Estimated by a model fitted to DFT

| Crystal | Functional | Work of separation [J m⁻²] |
|---|---|---|
| film of CaCl2(010) (Pnnm) on RbHoS2(10-14) (R-3m) | surrogate r2SCAN+rVV10 | 0.5 |